Estimates, from a fitted model

# ML-estimated E_g [electronvolts]; ML-estimated enthalpy of formation ΔH_f [eV/atom]; ML-estimated temperature of fusion [K]; ML-estimated thermal conductivity [W/(m K)]; ML-estimated hardness H [GPa]
LaScIn2O6: 3.80, -2.9, 2201, 3.9, 7.7
tetragonal Sr0.96Sn0.04CuSeF (No. 129): 2.73, -2.2, 1430, 1.5, 2.19
Si4As4Rh: 1.41, -0.33, 1297, 7.4, 9.0
Cu3NaSn1.7Si0.3O6: 2.26, -1.5, 1358, 2.5, 5.0
DyHg3S4Cl: 2.26, -0.9, 1109, 0.62, 1.10
Sn0.9Ba0.1S: 1.29, -0.66, 1052, 0.68, 0.97
Sc1.96Sn0.04O3: 5.89, -3.9, 2618, 12, 11.9
B0.6S0.4: 2.62, -0.50, 1493, 50, 15.5
orthorhombic Y4GaSb0.99Sm0.01S9 (No. 41): 2.20, -1.8, 1434, 0.9, 3.79
HgLuKS3: 3.02, -1.4, 1285, 1.1, 1.51
Hg2NCl: 2.21, -0.09, 740, 1.2, 0.89
Ga2V12Ge3O27: 1.03, -2.4, 1856, 3.8, 12.3
NiC2O2N2: 3.43, -0.49, 868, 5.6, 4.41
CdTmNaTe3: 1.70, -1.1, 1227, 0.8, 1.26
P16H8I7O12: 2.60, -0.76, 495, 2.2, 1.99
BeSb2: 0.66, -0.04, 1008, 12, 4.25
Mg3PrAs3: 0.89, -1.0, 1614, 3.1, 3.99
Li11FeAl2Se12As: 1.69, -1.1, 1033, 1.4, 2.09
monoclinic HgAgS3Se (No. 9): 1.81, -0.13, 690, 0.50, 1.19
GaAs0.99Bi0.01: 1.29, -0.40, 1427, 24, 6.6
Sb2Se0.71S2.29: 1.47, -0.28, 809, 1.0, 0.84
rhombohedral NiGeH2O4 (No. 148): 4.13, -1.5, 1191, 4.6, 4.84
CsTeRh2Se7: 1.13, -0.51, 998, 1.3, 2.10
orthorhombic V2Pb4Se5.95S0.05O21 (No. 43): 3.23, -1.3, 894, 0.9, 2.18
Ga2BaTe4: 1.41, -0.9, 1198, 1.1, 1.65
Lu8Sb2S15: 1.94, -1.8, 1627, 1.2, 3.18
Pr0.8Y0.2ScO3: 5.60, -3.9, 2326, 2.5, 9.6
FeMg3S4F: 1.73, -1.7, 1410, 2.1, 2.78
K2Ba0.03Pb2.97C3O9F2 (P63/mmc): 4.35, -1.8, 1057, 0.9, 1.71
Cs3.8K0.2HgSe4HO0.5: 1.75, -1.0, 744, 0.33, 0.83
Ag2CeTe3: 0.76, -0.8, 1229, 0.66, 1.27
CuCr0.58Ga0.42Se2: 1.05, -0.54, 1209, 1.5, 2.64